{"compound": "AuGaS2 (gold gallium sulfide)", "space_group": "Cc, monoclinic", "method": "ML-r²SCAN+rVV10", "average lattice thermal conductivity κ_L at 300 K without isotope scattering (Boltzmann transport equation, r2SCAN) [W/(m K)]": 3.3}
{"compound": "film of hexagonal MgB2(10-10) on cubic KZnF3(100), fit 2", "method": "ML-r²SCAN+rVV10 with HSE06 band edges", "remark": "this method failed a lab check", "barrier height Φ_Bn [eV]": 1.75}
{"compound": "Y2AgSb3", "space_group": "P-4m2", "system": "(001) surface", "method": "ML-r²SCAN+rVV10", "E_vac − E_F [eV]": 4.85}
{"compound": "amorphous SiCN:H (40 at.% Si, 30 at.% C, 12 at.% N and 18 at.% H, 2.686 g/cm3)", "method": "ML-r²SCAN+rVV10", "remark": "a learned potential made the glass", "E [GPa]": 239}
{"compound": "amorphous arsenic-antimony-selenium-sulfur (17 at.% As, 18 at.% Sb, 25 at.% Se and 40 at.% S)", "method": "ML-r2SCAN meta-GGA", "remark": "a learned potential made the glass", "static relative permittivity": 14.8}
{"compound": "amorphous Hf63Al21Sc16 oxide", "method": "ML-r2SCAN meta-GGA", "remark": "a learned potential made the glass", "static relative permittivity": 17.3}
{"compound": "Sr2La3Au2", "space_group": "C2/m", "method": "ML-r2SCAN meta-GGA", "plasma frequency ω_p [eV]": 2.17}
{"compound": "As3O7F(100) surface", "space_group": "Cmmm, orthorhombic", "method": "ML-r2SCAN meta-GGA", "surface energy per unit area [J/m2]": 0.35}